Estimated by a model fitted to DFT

surrogate r2SCAN+rVV10 run on tetragonal MoO2(100) covered by oP10-CrB4(101) finished: work of separation = 1.79 J m⁻²
surrogate r2SCAN+rVV10 run on monoclinic HfSe3(001) covered by cubic La(100) (remark: this method failed a lab check: work of separation) finished: work of separation = 3.45 J m⁻²